Tl$_{2}$SnSeO [P2$_{1}$/m, no. 11] by ML-hybrid DFT (HSE06) -> estimated bandgap energy 0.77 eV